* Ge2As2Te5(0001) on top of RuSe2(100): ML-r2SCAN+rVV10 (remark: this method failed a lab check) W_sep 0.6 J/m^2